Within ML-r2SCAN, the (01-11) Ti11RhMg24 surface (R-3m, no. 166) is found to have a surface energy γ of 1.14 J/m2.
Within ML-r2SCAN, Zr5Fe11 (R-3m, no. 166) is found to have an E_f of -0.17 eV per atom.
Within ML-r2SCAN, ZnTe(110) covered by Ta2Ni is found to have an energy per unit interface area of 1.15 J/m2.
Within ML-RPBE, the (11-20) Hf3Tm5N8 surface (P3m1, no. 156) is found to have an adsorption energy of atomic nitrogen at the GGA-RPBE level of 0.18 eV.
NaSi2Ru5Br4O15 (C2/m, no. 12) was studied in ML-r2SCAN, where its ρ(300 K) equals 91 μΩ·cm.
Sr3Ce2Al2Ge5 (Pnnm) was studied in ML-r2SCAN, where its intraband plasma frequency equals 1.11 eV.
Within ML-r2SCAN, the (100) CdMg4S5 surface (I-4m2, no. 119) (from the bulk band edges) is found to have an ionization potential (IP) of 6.50 eV.
Within an ML model of a dielectric-dependent hybrid with spin–orbit coupling, NaTaO3/CaSnO3 on La0.5Y0.5Al0.25Lu0.75O3(001) (remark: this method failed a lab check) is found to have a conduction band offset (CaSnO3 relative to NaTaO3) of 0.01 eV.
Mg5Mn2ZnIn4Re (Imma, no. 74) was studied in ML-r2SCAN, where its estimated band gap equals 0.00 eV.
Within ML-r2SCAN with HSE06 band edges, Si(001) covered by VH2, with Ga segregated at the interface (remark: this method failed a lab check) is found to have an electron injection barrier of 0.47 eV.
Within ML-r2SCAN with HSE06 band edges, substitutional N on the O site in YScO2Se (P2_1/m, no. 11) (in the growth that favours it most) (remark: further charges may be stable) is found to have a defect formation energy at mid-gap of 0.63 eV.
the (102) ScInTe3 surface (Pnma, no. 62) (from the bulk band edges) was studied in ML-HSE06, where its ionization potential (IP) equals 5.47 eV.
Within ML-r2SCAN, Ag alloyed with La (T = 600 K) is found to have an intergranular segregation free energy of -0.93 eV.
Within ML-r2SCAN, YMgZnIn (F-43m, no. 216) is found to have an intraband plasma frequency of 4.32 eV.
Within ML-r2SCAN+rVV10, melt-quenched amorphous TiTaSiOx (Ti:Ta:Si = 64:18:18) (remark: a learned potential made the glass) is found to have a mass per unit volume of 4.41 g/cm³.
Ba8Sb5Br (I-4, no. 82) was studied in ML-r2SCAN+rVV10, where its estimated band gap equals 1.18 eV.
melt-quenched amorphous TiInGaSiOx (Ti:In:Ga:Si = 63:20:10:7) was studied in ML-r2SCAN+rVV10 (remark: a learned potential made the glass), where its elastic modulus (E) equals 114 GPa.
Within ML-r2SCAN+rVV10, a dilute Sn solute in C (P63/mmc) is found to have a heat of solution with respect to the pure elemental solute of 7.28 eV.
Within ML-r2SCAN, Y4Ta12O35S (Pm, no. 6) is found to have an E_f of -3.21 eV per atom.
melt-quenched amorphous NaAlTiOx (Na:Al:Ti = 54:38:8) was studied in ML-r2SCAN+rVV10 (remark: a learned potential made the glass), where its energy of formation equals -2.71 eV per atom.
Within ML-r2SCAN, SrAl3Ge2 (P6/mmm, no. 191) is found to have a B0 of 61 GPa.
FeRh3Au4S8 (P6_3, no. 173) was studied in ML-r2SCAN+rVV10, where its estimated band gap equals 0.27 eV.
melt-quenched amorphous Ge–Si–Se–S (31 at.% Ge, 44 at.% Si, 15 at.% Se and 10 at.% S) was studied in ML-r2SCAN+rVV10 (remark: a learned potential made the glass), where its mass per unit volume equals 3.71 g/cm³.
Within ML-r2SCAN+rVV10 with HSE06 band edges, cubic Pt(100) deposited on cubic Cs2ZrCl6(111) (remark: this method failed a lab check) is found to have an electron injection barrier of 1.61 eV.
La2In4Te6O3 (Ia-3d, no. 230) was studied in ML-r2SCAN, where its electron band mass equals 0.29 m_e.
Within an ML model of a dielectric-dependent hybrid with spin–orbit coupling, the AgSb0.5Nb0.5O3–Pb0.5Ba0.5TiO3 heterointerface (substrate: LaGaO3(001)) (remark: this method failed a lab check) is found to have a valence band offset (AgNb0.5Sb0.5O3 relative to Ba0.5Pb0.5TiO3) of -0.60 eV.
Y8Nb21AsO46 (R32, no. 155) was studied in ML-r2SCAN, where its B0 equals 157 GPa.
Within ML-r2SCAN with HSE06 band edges, Zr3Au on AlGaN2(0001) (remark: this method failed a lab check) is found to have an electron injection barrier of 1.11 eV.
Fe9Al (P-6m2, no. 187) was studied in ML-r2SCAN, where its B0 equals 159 GPa.
orthorhombic YSi(010) deposited on tetragonal MgGeAs2(101), lattice match 3 was studied in ML-r2SCAN+rVV10 with HSE06 band edges (remark: this method failed a lab check), where its electron injection barrier equals 0.63 eV.
The (111) facet of platinum (Pt) was studied in ML-r2SCAN, where its WF equals 5.70 eV.
Within ML-r2SCAN and r2SCAN+rVV10, MgZn4S5 (I-4m2, no. 119) is found to have a static εr of 8.0.